Surrogate-model predictions

Crystal, Symmetry, Case, Method, Remark, Result
2H-WSe2, P63/mmc, Be on W's site next to Ta on W's site, ML-predicted HSE06, shallow levels aren't counted, (0/−1) CTL above the VBM 0.22 eV
CaF2, Fm-3m, "Te on F's site next to interstitial vanadium (V, which isn't a vacancy)", surrogate HSE06, shallow levels aren't counted, (+7/+6) CTL above the VBM 0.51 eV
c-elemental silicon, -, pair made of a substitutional sulfur impurity and potassium at an interstitial site, estimated HSE06, shallow levels aren't counted, (+1/0) CTL above the VBM 1.06 eV
theta-aluminium oxide, -, pair made of carbon incorporated on the aluminum sublattice and zinc incorporated on the aluminum sublattice, ML-estimated HSE06, shallow levels aren't counted, (+1/0) CTL above the VBM 0.94 eV